Predictions of a model fitted to DFT for materials that may not exist

[ML-r2SCAN+rVV10] Nb7In in Im-3m, (211) surface: work function = 3.96 eV
[ML-r²SCAN] RhCu3Al6 in P3m1, (11-20) surface: work function = 4.66 eV